Calculated results with some random noise added

monoclinic HfO2, La_Hf-Cu_i complex
functional: approximate HSE06
complex binding energy, La_Hf(-1) + Cu_i(+1) → La_Hf–Cu_i(0): 0.4 eV

wurtzite GaN (P63mc), interstitial N next to interstitial N
functional: approximate HSE06
pair binding energy at total charge +2: 1.77 eV

4H-SiC (P63mc), Mg at a Si site paired with substitutional Ti on the Si sublattice
functional: approximate HSE06
E_B (neutral): 0.36 eV

diamond (C), Mg on C's site next to O on C's site
functional: approximate HSE06
complex binding energy, Mg_C(-1) + O_C(0) → Mg_C–O_C(-1): 5.93 eV

zinc-blende SiGe, complex of a Sb_Si substitution and a germanium vacancy, an ordered alloy
functional: approximate HSE06
remark: Sb_Si–v_Ge(0) can rearrange into a lower defect; Sb_Si–v_Ge can rearrange into a lower defect; v_Ge(0) can rearrange into a lower defect
binding energy evaluated at the valence band's top: 0.45 eV

bixbyite Y2O3, F at an O site beside Ca at an Y site
functional: approximate HSE06
energy released by the reaction Ca_Y(-1) + F_O(-1) → Ca_Y–F_O(-2): -0.55 eV

α-Al2O3, Y_Al substitutional defect as a nearest neighbour of the C-on-O substitution
functional: approximate HSE06
neutral complex dissociation energy: 0.26 eV

h-BN (P63/mmc), Al substituting for B in the first coordination shell of one B atom in place of a host N atom
functional: approximate HSE06
binding energy (attraction positive) for Al_B(0) + B_N(-2) → Al_B–B_N(-2): 0.43 eV

Hf0.5Zr0.5O2 in hafnia's polar orthorhombic form, with Hf and Zr in alternate (001) planes, nearest-neighbour pair of substitutional La on the Zr site and N substituting for O
functional: approximate HSE06
remark: La_Zr–N_O(+4) has rearranged away from the named sites; La_Zr–N_O(+4) may not be converged; the host may rearrange around N_O(+5); N_O(+5) may not be converged
binding energy of the +4 complex: 0.82 eV

wurtzite AlN, C at a site normally held by N and Mg on the Al sublattice side by side
functional: approximate HSE06
association energy for C_N(+1) + Mg_Al(-1) → C_N–Mg_Al(0): 0.7 eV

diamond-cubic Ge (Fd-3m), complex of a single P atom replacing Ge and the As-on-Ge substitution at nearest-neighbour separation
functional: approximate HSE06
energy released by the reaction As_Ge(+1) + P_Ge(+1) + e⁻ → As_Ge–P_Ge(+1): -0.23 eV